Q: What does ML-r2SCAN, quasi-harmonic to first order give for Cd2 Sc4 Te8 Tl9 (P4mm)?
A: The mean linear thermal expansion at 300 K by r2SCAN is 19.6 10⁻⁶/K.

Q: What does ML-r²SCAN give for Al1 Mo1 V1 (Cmcm)?
A: The mean linear thermal expansion at 300 K is 7.4 ppm/K.

Task: estimate the ML-r2SCAN+rVV10 result for La1 Sb3 Te6 (R-3m).
Answer: mean linear thermal expansion at 300 K 14.0 ppm/K

Q: What does ML-r2SCAN, quasi-harmonic to first order give for Ag2 In1 K2 (Immm)?
A: The mean linear thermal expansion at 300 K by r2SCAN is 28.3 10⁻⁶/K.

Task: estimate the ML-r²SCAN result for BaMg2ZnSn3O7 (Cmmm).
Answer: mean linear thermal expansion at 300 K 14.0 ppm/K

Q: What does ML-r2SCAN, quasi-harmonic to first order give for Lu2 N4 W1 Zr1 (Pmmm)?
A: The mean linear thermal expansion at 300 K by r2SCAN is 6.5 10⁻⁶/K.

Task: estimate the ML-r²SCAN result for Al1 Fe10 Mo3 Nb1 Ti1 (Amm2).
Answer: mean linear thermal expansion at 300 K 8.3 ppm/K

Q: What does ML-r²SCAN give for Ni1 Pt1 Si4 (P4/mmm)?
A: The mean linear thermal expansion at 300 K is 9.0 ppm/K.

Q: What does ML-r2SCAN, quasi-harmonic to first order give for B21O24P5 (P312)?
A: The mean linear thermal expansion at 300 K by r2SCAN is 3.3 10⁻⁶/K.

Q: What does ML-r²SCAN give for Ba1 La2 S2 Se5 Ti1 (P21/m)?
A: The mean linear thermal expansion at 300 K is 15.5 ppm/K.

Task: estimate the ML-r2SCAN+rVV10, quasi-harmonic to first order result for inverse spinel MgIn2S4 (Imma).
Answer: mean linear thermal expansion at 300 K by r2SCAN 6.7 10⁻⁶/K

Q: What does ML-r²SCAN give for KB3N2H12 (Cmcm)?
A: The mean linear thermal expansion at 300 K is 30.6 ppm/K.